Calculated results with some random noise added

[approximate hybrid DFT (HSE06)] HfO2 in Pca21, N on O's site next to Sr on Hf's site: association energy (energy cost of separating the pair) for neutral defects = 2.69 eV
[approximate hybrid DFT (HSE06)] 4H-carborundum in P63mc, #186, Si_C-V_C associate (remark: Si_C–v_C can rearrange into a lower defect): association energy (energy cost of separating the pair) for p-type limit, EF = Ev = 0.36 eV